This document contains no calculations or measurements, only machine-learned estimates of what each named method would give. Some random noise has been added.

This section concerns the Sb(0001)/B-ended aluminium diboride-type ScB2(11-21) interface after the addition of H impurities at 1.9e14 cm⁻² (remark: this method has passed no lab check, and failed one on pairs that react), whose relaxed film-substrate work of separation in estimated r2SCAN+rVV10 is 1.06 J/m².
The defect-pair binding energy (all species neutral, positive for attraction) that estimated HSE06 assigns to an extra Na atom on the monolayer adjacent to a single Li atom replacing Mo in monolayer MoSe2 is 2.0 eV.
For B-ended aluminium diboride-type HfB2(0001) coated with W(110), with Mg at 0.58 monolayer coverage at the boundary (remark: this method has passed no lab check, and failed one on pairs that react), the work of separation (relaxed, with the impurity staying on whichever surface gives the lower energy) expected from estimated r2SCAN+rVV10 is 2.88 J/m².
In this work, the work of separation for CaF2(111) (fluorite structure) covered first with an amount of S equivalent to 0.44 ML and then with Cr(110) (remark: this method failed a lab check: a work of adhesion's change between two substrates) at the estimated r2SCAN+rVV10 level is 0.4 J/m².
Applied to zinc-blende CdTe with an extra vanadium atom between lattice sites sitting right next to substitutional Re on the Cd site, estimated HSE06 gives the neutral-pair binding energy as 3.0 eV.
We report the estimated r2SCAN interface segregation energy for PdGe (MnP type) on Ge(001) with the H interstitial at the interface (remark: an idealized interface) as -0.7 eV.
With exchange and correlation described by estimated r2SCAN, the interfacial segregation energy for the Cr interstitial at the boundary between Ge(001) and a film of Mo3Ge (remark: an idealized interface) is -3.56 eV.
For the dopant segregation energy (positive if the dopant prefers the semiconductor interior to every interface site) for the NbNi3 (relaxed from COD 1522733)/Ge(111) interface with a substitutional As atom (remark: an idealized interface), the estimated r2SCAN value is -1.36 eV.
For the Cr interstitial bound to the Zn4V complex in germanium, the estimated HSE06 sequential binding energy (energy with which the preformed neutral cluster holds one further neutral interstitial) is 2.2 eV.
Using estimated r2SCAN, we find that the interfacial work of separation for an interface holding Al at a coverage of 0.67 ML between Y(0001) and Ta2C(01-11) (anti-CdI2 structure) (remark: not checked against measurements) is 2.95 J/m2.
Estimated HSE06 | one Ga atom in place of a host B atom and an interstitial Co atom in adjacent positions in the BAs (F-43m) lattice | binding energy (neutral pair relative to its separate neutral parts, positive if bound) | about 0.35 eV
What does estimated HSE06 give for the pairing energy (isolated neutral defects minus neutral pair, positive if bound) of Sb substituting for S adjacent to substitutional Ca on the Mo site in monolayer MoS2? about 0.4 eV.
The estimated r2SCAN segregation energy (negative when the best interface site is more stable than a site inside the semiconductor) for an interface between HfAl3 and Ge(110) containing a single As atom replacing Ge (remark: an idealized interface) is -1.5 eV.
